Estimates from a network trained on simulations:

## Fe5Zn (space group Cmmm)
ML-r2SCAN results
resistivity times mean free path along worst axis: 11.5 ×10⁻¹⁶ Ω m²

## SrCa3Au2 (space group P6/mmm)
ML-r2SCAN results
resistivity times mean free path along worst axis: 26.5 ×10⁻¹⁶ Ω m²